Machine-learning estimates, not calculations

According to estimated r2SCAN, interstitial N diffusion in SiC in F-43m (3C, charge +2) has a migration barrier of 2.52 eV.

At the ML-HSE06 level, C_Se + V_Se complex with charge -2 in ZnSe in F-43m (zinc-blende) shows a rate-limiting migration barrier of 2.47 eV.

At the ML-r2SCAN level, diffusing Mo interstitials, q = +3 in CaF2 in Fm-3m (fluorite-type) shows a migration barrier of 2.73 eV.

According to ML-r2SCAN, interstitial Zn with charge +1 in Si2N2O in Cmc21 (orthorhombic) has a rate-limiting migration barrier of 0.51 eV.

At the surrogate r2SCAN level, interstitial N carrying total charge +3 in wurtzite BeO shows a kinetic barrier to long-range diffusion of 2.36 eV.

According to ML-predicted r2SCAN, Pt atom at an interstitial site in charge state +2 in Si (diamond-cubic) has an energy barrier for diffusion (excluding formation) of 0.73 eV.

According to surrogate HSE06, La_Zn bound to a nearest-neighbour Zn vacancy in the -1 charge state in ZnO (wurtzite) has a migration barrier of 1.7 eV.

At the ML-r2SCAN level, mobile interstitial Si carrying total charge +4 in rhombohedral YOF shows a migration barrier of 2.18 eV.

At the ML-estimated r2SCAN meta-GGA level, vacancy-mediated vanadium diffusion on the Au sublattice in fcc Au shows a migration barrier of 0.76 eV.

At the ML-HSE06 level, Au_i in charge state -1 in CdTe in F-43m (zinc-blende) shows a migration barrier of 0.74 eV.

According to surrogate r2SCAN, Co migration by the interstitial mechanism in SiGe in F-43m (ordered zinc-blende, charge +1) has a migration enthalpy of 0.6 eV.

At the ML-estimated r2SCAN level, Nb on Ga moving with a neighbouring V_Ga in the -1 charge state in GaN (wurtzite) shows a migration enthalpy of 2.63 eV.

At the estimated r2SCAN level, mobile interstitial Ta in the +5 charge state in rhombohedral LaAlO3 shows a hopping barrier for long-range diffusion of 3.5 eV.

According to ML-estimated HSE06, mobile interstitial Sn in charge state 0 in GaSb in F-43m (zinc-blende) has an energy barrier for diffusion (excluding formation) of 0.8 eV.

At the ML-predicted HSE06 level, migration of interstitial Cr in SnO in P4/nmm (tetragonal, charge +2) shows an activation energy for migration of 0.73 eV.

According to surrogate r2SCAN, Sb interstitial [-1] in TiO2 (rutile) has a migration barrier of 1.17 eV.